Estimated by a model fitted to DFT

α-Al2O3, F_O substitution next to a tin atom occupying an aluminum site by surrogate HSE06 (remark: shallow levels aren't counted) => energy of the +2/0 transition above the valence band top 4.84 eV
monoclinic HfO2 (P21/c), F on O's site next to interstitial Ni by ML-predicted HSE06 (remark: shallow levels aren't counted) => +3/+2 thermodynamic level (from VBM) 1.97 eV
beta-Si3N4 (P63/m), Hf on Si's site next to Zr on Si's site by ML-HSE06 (remark: shallow levels aren't counted) => transition level above valence band (0/-1) 4.07 eV
3C-SiC, Bi_Si-V_C complex by estimated HSE06 (remark: shallow levels aren't counted) => ε(+3/+2) − E_V 0.75 eV
HfZrO4 (Pc), Na_i defect and a single Cu interstitial on neighbouring sites, an ordered alloy by surrogate HSE06 (remark: shallow levels aren't counted) => E(0/-1) − E_VBM 5.43 eV